Surrogate-model predictions

compound, space group, system, method, remark, result
AlN, -, "vacancy-mediated Ni diffusion on the Al sublattice, 2- charge state", ML-DFT (r2SCAN), -, migration barrier 2.48 eV
HfO2, P21/c, "Fe migration by the vacancy mechanism, monoclinic, on Hf's site, paired with a vacancy of Hf, charge -5", surrogate DFT (r2SCAN), -, migration barrier 2.41 eV
alpha-Al₂O₃, R3̄c, (Feᵢ–Mg(Al)) defect complex, ML-hybrid DFT (HSE06), shallow levels aren't counted, transition level above valence band (0/-1) 5.49 eV
β-Ga2O3, C2/m, Be on Ga's site next to Sb on Ga's site, ML-predicted hybrid DFT (HSE06), -, binding energy (positive if they attract) (Be_Ga(0) + Sb_Ga(+2) → Be_Ga–Sb_Ga(+2)) 0.25 eV
h-BN, -, vanadium interstitial adjacent to a Na dopant on a B site, estimated hybrid DFT (HSE06), shallow levels aren't counted, transition level above valence band (+2/+1) 0.26 eV
O₂Zr, P2₁/c, "Teᵢ diffusion, monoclinic, neutral charge state", ML-estimated hybrid DFT (HSE06), -, migration barrier 1.98 eV
4H-CSi, P6₃mc, (Cr(C)–Al(Si)) defect complex, estimated hybrid DFT (HSE06), -, binding energy (positive if they attract) (Al_Si(-1) + Cr_C(0) → Al_Si–Cr_C(-1)) 0.08 eV
C, Fd3̄m, "vacancy-mediated As diffusion on the C sublattice, diamond-cubic, 2- charge state", ML-predicted hybrid DFT (HSE06), -, migration barrier 7.64 eV
quartz (O₂Si), P3₂21, (Crᵢ–Mg(Si)) defect complex, surrogate hybrid DFT (HSE06), -, binding energy (positive if they attract) (Mg_Si(-2) + Cr_i(0) → Mg_Si–Cr_i(-2)) 0.72 eV
ordered Hf₀.₅Zr₀.₅O₂, Pc, "(Feᵢ–Sc(Zr)) defect complex, ordered alloy", surrogate hybrid DFT (HSE06), -, binding energy (positive if they attract) (Sc_Zr(-1) + Fe_i(+1) → Sc_Zr–Fe_i(0)) 0.38 eV
AsGa, -, (Sn(Ga)–Nb(Ga)) defect complex, estimated hybrid DFT (HSE06), -, binding energy (positive if they attract) (Nb_Ga(0) + Sn_Ga(+1) → Nb_Ga–Sn_Ga(+1)) 0.09 eV